Estimated by a model fitted to DFT

beta-gallium oxide, N–Cr complex (N_i–Cr_i) / ML-estimated HSE06 / association energy (Cr_i^{+} + N_i^{-} -> (Cr_i-N_i)^{0}, isolated defects minus complex) 1.24 eV